Properties predicted by machine learning for materials that may not exist (not calculations)

Calculations on Ag$_3$Te$_2$S (Pm$\bar{3}$m, No. 221) with ML-r2SCAN+rVV10 yield a ΔH$_f$ of 0.04 eV atom⁻¹.
With ML-r²SCAN, we obtain for Ni$_5$MgS (P4/mmm, No. 123) a ΔH$_f$ of -0.22 eV atom⁻¹.
Calculations on Lu$_2$MnHf$_2$N$_5$ (C2/m, No. 12) with ML-r²SCAN yield a ΔH$_f$ of -1.69 eV atom⁻¹.
Calculations on CaLaMnAlO$_6$ (Pc, No. 7) with ML-r2SCAN+U yield a ΔH$_f$ of -3.14 eV atom⁻¹.
With ML-r²SCAN, we obtain for BaMg2Si2O7 (Pnma) a ΔH$_f$ of -3.15 eV atom⁻¹.
Calculations on LaLu3O6 (Cmcm) with ML-r2SCAN+rVV10 yield a ΔH$_f$ of -3.85 eV atom⁻¹.
Calculations on SrCaHg$_2$O$_4$ (R$\bar{3}$m, No. 166) with ML-r²SCAN yield a ΔH$_f$ of -1.85 eV atom⁻¹.
With ML-HSE, we obtain for GaS3 (P-1) a ΔH$_f$ of -0.42 eV atom⁻¹.